Machine-learning estimates, not calculations

Task: estimate the surrogate r²SCAN+rVV10 result for P-3m1 Ni2In3(01-11) on R-3 Ba2BiSbO6(01-12) (remark: this method failed a lab check: work of separation).
Answer: work of separation 0.7 J/m²

Task: estimate the surrogate r²SCAN+rVV10 result for Pt(111) on Ca-ended CaTiO3(010) (orthorhombic perovskite structure) (remark: this method failed a lab check: a work of adhesion's change between two substrates).
Answer: work of separation 1.3 J/m²

Task: estimate the surrogate r²SCAN+rVV10 result for zirconium ditelluride (0001) (P-3m1) with a Fe3Al2Si4(021) (Cmcm) overlayer.
Answer: work of separation 0.8 J/m²

Q: What does surrogate r²SCAN+rVV10 give for magnesium iodide (0001) (P-3m1) with a PtSn2(111) (Fm-3m) overlayer (remark: this method failed a lab check: work of separation)?
A: The work of separation is 0.2 J/m².

Q: What does surrogate r²SCAN+rVV10 give for calcium iodide (0001) (P-3m1) with a Ti2InN(0001) (P6_3/mmc) overlayer (remark: this method failed a lab check: work of separation)?
A: The work of separation is 0.3 J/m².

Q: What does surrogate r²SCAN+rVV10 give for platinum diphosphide (110) (Pa-3) with a potassium peroxide (110) (Cmce) overlayer?
A: The work of separation is 0.9 J/m².

Task: estimate the surrogate r²SCAN+rVV10 result for AgCd2GaS4(100) (Pmn2_1) with a HfRu(100) (Pm-3m) overlayer (remark: this method failed a lab check: work of separation).
Answer: work of separation 2.7 J/m²

Task: estimate the surrogate r²SCAN+rVV10 result for P-31c Ti3O(10-11) on P-6m2 WN(0001).
Answer: work of separation 5.7 J/m²

Q: What does surrogate r²SCAN+rVV10 give for yttrium phosphide (100) (Fm-3m) with a platinum(100) (Fm-3m) overlayer?
A: The work of separation is 3.3 J/m².

Q: What does surrogate r²SCAN+rVV10 give for cobalt aluminide (100) (Pm-3m) with a SrMg(100) (Pm-3m) overlayer?
A: The work of separation is 3.2 J/m².

Q: What does surrogate r²SCAN+rVV10 give for Pm-3m VRh3(110) on Fm-3m CsH(100) (remark: this method failed a lab check: work of separation)?
A: The work of separation is 1.5 J/m².

Task: estimate the surrogate r²SCAN+rVV10 result for P63/mmc Lu(10-10) on Fm-3m LiF(100) (remark: this method failed a lab check: work of separation).
Answer: work of separation 0.7 J/m²

Task: estimate the surrogate r²SCAN+rVV10 result for Fd-3m NdMg2(111) on P63/mmc SrIn2P2(0001) (remark: this method failed a lab check: work of separation).
Answer: work of separation 2.1 J/m²

Task: estimate the surrogate r²SCAN+rVV10 result for P42/mnm MoO2(100) on P3121 BaZnO2(0001) (remark: this method failed a lab check: work of separation).
Answer: work of separation 1 J/m²

Q: What does surrogate r²SCAN+rVV10 give for Nb3Te4(10-10) (P6_3/m) with a nickel disilicide (110) (Fm-3m) overlayer?
A: The work of separation is 1.6 J/m².

Q: What does surrogate r²SCAN+rVV10 give for Zr5Si3(10-11) (P6_3/mcm) with a Hf5Ge3(10-11) (P6_3/mcm) overlayer?
A: The work of separation is 3.6 J/m².

Q: What does surrogate r²SCAN+rVV10 give for strontium(111) on a boron oxide (01−11) (trigonal boria type) substrate (remark: this method failed a lab check: a work of adhesion's change between two substrates)?
A: The work of separation is 0.5 J/m².

Task: estimate the surrogate r²SCAN+rVV10 result for Pnma NiGe(011) on Pm-3m FeNi3(100).
Answer: work of separation 3.4 J/m²

Task: estimate the surrogate r²SCAN+rVV10 result for titanium hydride (101) (I4/mmm) with a gold(110) (Fm-3m) overlayer.
Answer: work of separation 2 J/m²

Q: What does surrogate r²SCAN+rVV10 give for zirconium(10-10) (P6_3/mmc) with a tungsten monoboride (001) (I4_1/amd) overlayer?
A: The work of separation is 4.8 J/m².

Q: What does surrogate r²SCAN+rVV10 give for copper(I) iodide (110) (F-43m) with an indium monosulfide (101) (Pnnm) overlayer?
A: The work of separation is 0.4 J/m².

Q: What does surrogate r²SCAN+rVV10 give for vanadium aluminum carbide (0001) (P6_3/mmc) with a zirconium ditelluride (0001) (P-3m1) overlayer?
A: The work of separation is 1.9 J/m².

Q: What does surrogate r²SCAN+rVV10 give for cobalt sulfarsenide (010) (Pca2_1) with a zirconium tritelluride (001) (P2_1/m) overlayer (remark: this method failed a lab check: work of separation)?
A: The work of separation is 0.4 J/m².

Q: What does surrogate r²SCAN+rVV10 give for praseodymium oxyiodide (001) (P4/nmm) with a SrHg(111) (Pm-3m) overlayer (remark: this method failed a lab check: work of separation)?
A: The work of separation is 0.3 J/m².